Estimated by a model fitted to DFT

We ran ML-predicted r²SCAN+rVV10 on orthorhombic TiGe₂ (001) grown on cubic NdSe (100) and found that its work of separation is 1.59 J/m².

When hexagonal ScB₂ (0001) grown on trigonal CaZn₂As₂ (0001) is calculated with ML-predicted r²SCAN+rVV10 (remark: this method failed a lab check: work of separation), the work of separation is 2.2 J/m².

When NiAs-type RhTe (10-11) grown on cubic Si (111) is calculated with ML-predicted r²SCAN+rVV10 (remark: this method failed a lab check: work of separation), the work of separation is 2.98 J/m².

We ran ML-predicted r²SCAN+rVV10 on fcc Ni (110) grown on cubic SrMnO₃ (110) (remark: this method failed a lab check: work of separation) and found that its work of separation is 2.08 J/m².

When D03 LaMg₃ (111) grown on rhombohedral Ti₅Al₂C₃ (0001) is calculated with ML-predicted r²SCAN+rVV10, the work of separation is 2.55 J/m².

We ran ML-predicted r²SCAN+rVV10 on cubic BP (110) grown on α-Mg₃Sb₂ (0001) and found that its work of separation is 0.86 J/m².

We ran ML-predicted r²SCAN+rVV10 on trigonal Nd₂O₂Se (0001) grown on monoclinic V₂O₅ (001) and found that its work of separation is 1.02 J/m².

We ran ML-predicted r²SCAN+rVV10 on orthorhombic ZrGeTe₄ (010) grown on cubic Cu₃NbS₄ (110) and found that its work of separation is 0.44 J/m².

We ran ML-predicted r²SCAN+rVV10 on α-MoGe₂ (001) grown on cubic Ir (110) and found that its work of separation is 4.67 J/m².

We ran ML-predicted r²SCAN+rVV10 on Fm-3m Rb2Te(111) on R-3c Ga2O3(0001) and found that its work of separation is 0.66 J/m².

We ran ML-predicted r²SCAN+rVV10 on cubic LaNi₂ (110) grown on rhombohedral RbHoO₂ (10-14) (remark: this method failed a lab check: work of separation) and found that its work of separation is 1.29 J/m².

We ran ML-predicted r²SCAN+rVV10 on MoSi2-type TaNi₂ (112) grown on trigonal PtS₂ (0001) (remark: this method failed a lab check: work of separation) and found that its work of separation is 2.07 J/m².

When tetragonal Zr₃Te (110) grown on fcc Pd (110) is calculated with ML-predicted r²SCAN+rVV10, the work of separation is 5.63 J/m².

When fcc Ag (111) grown on orthorhombic Co₂Si (001) is calculated with ML-predicted r²SCAN+rVV10, the work of separation is 2.5 J/m².

When orthorhombic NbB (010) grown on tetragonal TaO₂ (110) is calculated with ML-predicted r²SCAN+rVV10, the work of separation is 2.8 J/m².

When hexagonal Y₅Ge₃ (10-10) grown on cubic YZn (110) is calculated with ML-predicted r²SCAN+rVV10, the work of separation is 2.48 J/m².

When orthorhombic Rb₂Se₃ (010) grown on cubic BaO (100) is calculated with ML-predicted r²SCAN+rVV10, the work of separation is 0.36 J/m².

When rhombohedral GeTe (11-20) grown on monoclinic InTaO₄ (110) is calculated with ML-predicted r²SCAN+rVV10, the work of separation is 0.74 J/m².

We ran ML-predicted r²SCAN+rVV10 on I4/mmm VNi3(101) on F-43m ZnSe(111)A (remark: this method failed a lab check: work of separation) and found that its work of separation is 2.38 J/m².

We ran ML-predicted r²SCAN+rVV10 on trigonal Ti₃O (0001) grown on cubic LaZn (111) and found that its work of separation is 2.84 J/m².

When rutile IrO₂ (101) grown on trigonal CaCd₂Sb₂ (0001) is calculated with ML-predicted r²SCAN+rVV10 (remark: this method failed a lab check: work of separation), the work of separation is 1.17 J/m².

When monoclinic Al₂O₃ (100) grown on orthorhombic PdSe₂ (001) is calculated with ML-predicted r²SCAN+rVV10, the work of separation is 0.42 J/m².

We ran ML-predicted r²SCAN+rVV10 on Fm-3m TaN(100) on Immm Ti3B4(001) and found that its work of separation is 5.27 J/m².

When rhombohedral Pt₂Te₃ (0001) grown on cubic FeNi₃ (100) is calculated with ML-predicted r²SCAN+rVV10, the work of separation is 1.92 J/m².

We ran ML-predicted r²SCAN+rVV10 on monoclinic ZnV₂O₆ (001) grown on cubic KCl (100) and found that its work of separation is 0.28 J/m².

When Au (001) on a C54-structured TiSi₂ (111) substrate is calculated with ML-predicted r²SCAN+rVV10 (remark: this method has passed no lab check, and failed one on pairs that react), the work of separation is 2.29 J/m².

When monoclinic Hf₂Te (001) grown on orthorhombic Ag₃Sn (001) is calculated with ML-predicted r²SCAN+rVV10, the work of separation is 1.13 J/m².

We ran ML-predicted r²SCAN+rVV10 on α2-Ti₃Al (20-21) grown on trigonal Ta₂C (0001) and found that its work of separation is 4.95 J/m².

When trigonal Ta₂C (10-10) grown on tetragonal Mo₅Si₃ (100) is calculated with ML-predicted r²SCAN+rVV10, the work of separation is 5.57 J/m².

When Pm-3n W(100) on P63/mmc Zr(10-10) is calculated with ML-predicted r²SCAN+rVV10, the work of separation is 5.22 J/m².

We ran ML-predicted r²SCAN+rVV10 on cubic LaMg₂ (100) grown on monoclinic Ga₂O₃ (100) (remark: this method failed a lab check: work of separation) and found that its work of separation is 1.21 J/m².

When monoclinic LuNbO₄ (010) grown on trigonal Cs₂PtC₂ (11-20) is calculated with ML-predicted r²SCAN+rVV10, the work of separation is 0.72 J/m².